Properties predicted by machine learning for known or invented materials.

[ML-r2SCAN] tetragonal SrPaO2N (No. 140): hole DOS effective mass = 1.8 m₀
[ML-r²SCAN+rVV10] monoclinic Ba3Zn2Bi4 (No. 12): total DOS at the Fermi energy calculated with SOC = 0.26 per eV per atom